Machine-learning estimates, not calculations

ML-r2SCAN+rVV10 run on P63/mmc PtSb(10-10) on P4mm BaTiO3(110) (remark: this method failed a lab check: work of separation) finished: work of separation = 0.68 J/m²
ML-r2SCAN+rVV10 run on hexagonal Zr(0001) covered by bcc Na(110) finished: work of separation = 1.3 J/m²
ML-r2SCAN+rVV10 run on rhombohedral Bi2Te2Se(0001) covered by hexagonal Co(0001) (remark: this method failed a lab check: work of separation) finished: work of separation = 1.09 J/m²
ML-r2SCAN+rVV10 run on F-43m CdTe(110) on R-3m NaTmS2(0001) finished: work of separation = 0.27 J/m²
ML-r2SCAN+rVV10 run on tetragonal SrHBr(001) covered by cubic SrF2(110) finished: work of separation = 0.2 J/m²
ML-r2SCAN+rVV10 run on trigonal BaMg2As2(0001) covered by cubic Cu3Au(111) (remark: this method failed a lab check: work of separation) finished: work of separation = 1.34 J/m²